Estimated by a model fitted to DFT

hexagonal WN(10-12) grown on PbFCl-type CaHBr(001) by ML-r2SCAN+rVV10 (remark: this method failed a lab check: work of separation) → work of interfacial separation 0.5 J/m²